Estimated by a model fitted to DFT

monoclinic HfO2, V_Hf-Mn_i pair by surrogate HSE06 => binding energy (positive if they attract) (between neutral defects) 7.5 eV
4H-SiC in P63mc, nearest-neighbor pair of a V_Si vacancy and a Sb atom occupying a Si site by ML-estimated HSE06 => equilibrium binding energy at mid-gap 0.76 eV
α-Al2O3, nickel interstitial beside a niobium atom occupying an aluminum site by ML-predicted HSE06 => binding energy (attraction positive) for Nb_Al(+2) + Ni_i(+1) → Nb_Al–Ni_i(+3) -0.77 eV